Wherever a method is named below, the value is a machine-learned estimate of what it would give, not a calculation or measurement. Some random noise has been added.

What does estimated HSE06 give for the trapping energy (energy released when the neutral cluster binds one more neutral interstitial) of the defect in silicon made by adding a single Mo interstitial to the vacancy-centred C2V cluster? 3.88 eV.
The value we adopt for the estimated HSE06 defect binding energy (pair and separate parts all uncharged, positive means bound) of Mo occupying one Sn site and the V_O defect side by side in SnO is 0.5 eV.
Turning to As substituting for Si paired with the Sn-on-Si substitution at nearest-neighbour distance in silicon, the estimated HSE06 pairing energy (isolated neutral defects minus neutral pair, positive if bound) amounts to 0.36 eV.
This section concerns the 1NN complex of the Co_Si substitutional defect with an interstitial Pd atom in Si2N2O, whose binding energy (separated minus paired, all defects neutral) in estimated HSE06 is 5.10 eV.
Next is Pd at an interstitial site located at the Ge(110)/TaGe2 boundary (remark: an idealized interface), where estimated r2SCAN puts the interfacial dopant segregation energy at about -2.1 eV.
